Machine-learning estimates, not calculations

compound, method, remark, result
hexagonal Sm (0001) on a cubic TbNiSb (110) substrate, ML-predicted r2SCAN+rVV10, this method failed a lab check: work of separation, work per unit area to separate the interface into two free surfaces 2.22 J/m²
P4/mmm CuAu(101) on Cmcm InVO4(010), ML-predicted r2SCAN+rVV10, this method failed a lab check: work of separation, work per unit area to separate the interface into two free surfaces 0.88 J/m²
hexagonal YGa2 (10-11) on a TiO2 (112) (I41/amd) substrate, ML-predicted r2SCAN+rVV10, this method failed a lab check: work of separation, work per unit area to separate the interface into two free surfaces 1.14 J/m²
cubic Mo (111) on an orthorhombic NiGe (101) substrate, ML-predicted r2SCAN+rVV10, -, work per unit area to separate the interface into two free surfaces 3.85 J/m²
tetragonal Ba2Nb5O9 (001) on a rhombohedral RbHoS2 (0001) substrate, ML-predicted r2SCAN+rVV10, this method failed a lab check: work of separation, work per unit area to separate the interface into two free surfaces 0.43 J/m²
Cmcm TiSi2(010) on Pnma Ni2Si(001), ML-predicted r2SCAN+rVV10, -, work per unit area to separate the interface into two free surfaces 3.68 J/m²
CuPd(110) on SiO2(001) (α-cristobalite structure), ML-predicted r2SCAN+rVV10, this method failed a lab check: a work of adhesion's change between two substrates, reversible work per unit area to separate the interface into two free surfaces 1.58 J/m²
tetragonal Ba2SnO4 (001) on a cubic Co3O4 (100) substrate, ML-predicted r2SCAN+rVV10, -, work per unit area to separate the interface into two free surfaces 1.75 J/m²
cubic ZrB12 (110) on a tetragonal CoSn2 (101) substrate, ML-predicted r2SCAN+rVV10, -, work per unit area to separate the interface into two free surfaces 2.38 J/m²
I41/amd HfSiO4(110) on P42/mnm NiF2(100), ML-predicted r2SCAN+rVV10, -, work per unit area to separate the interface into two free surfaces 2.22 J/m²
tetragonal BaHfN2 (001) on a cubic BaSe (100) substrate, ML-predicted r2SCAN+rVV10, -, work per unit area to separate the interface into two free surfaces 0.46 J/m²
Pm-3m SrMg(100) on R3m MoS2(0001), ML-predicted r2SCAN+rVV10, this method failed a lab check: work of separation, work per unit area to separate the interface into two free surfaces 1.21 J/m²
cubic ThRh3 (100) on a trigonal MgAl2C2 (0001) substrate, ML-predicted r2SCAN+rVV10, this method failed a lab check: work of separation, work per unit area to separate the interface into two free surfaces 3.71 J/m²
I4/mmm In(101) on P63/mmc Tm(10-10), ML-predicted r2SCAN+rVV10, -, work per unit area to separate the interface into two free surfaces 2.3 J/m²
cubic Ca (100) on a tetragonal BaHCl (001) substrate, ML-predicted r2SCAN+rVV10, this method failed a lab check: work of separation, work per unit area to separate the interface into two free surfaces 0.27 J/m²
hexagonal WB2 (0001) on an orthorhombic Cu3Al (001) substrate, ML-predicted r2SCAN+rVV10, -, work per unit area to separate the interface into two free surfaces 4.26 J/m²